ML estimates for possibly hypothetical materials (not first-principles results)

With ML-HSE06 + SOC, we obtain for the junction between AlxGa1−xAs (x = 0.6875) and GaP1−xSbx (x = 0.3125), strained to GaAs (001) (remark: this method failed a lab check) a valence band step from GaP0.6875Sb0.3125 to Al0.6875Ga0.3125As of -0.58 eV.